Surrogate-model predictions

monoclinic HfO<sub>2</sub>, Hf-site Cu neighboring Hf-site La by ML-HSE06 → binding energy E<sub>b</sub> (energy released on pairing) for (Cu<sub>Hf</sub>–La<sub>Hf</sub>)[−1] from Cu<sub>Hf</sub>[0] + La<sub>Hf</sub>[−1] 1.28 eV
4H-SiC (space group P63mc), Si on C's site next to a vacancy of Si by surrogate HSE06 → binding energy E<sub>b</sub> (energy released on pairing) for (Si<sub>C</sub>–V<sub>Si</sub>)[+3] from Si<sub>C</sub>[+1] + V<sub>Si</sub>[0] + 2 h⁺ 3.55 eV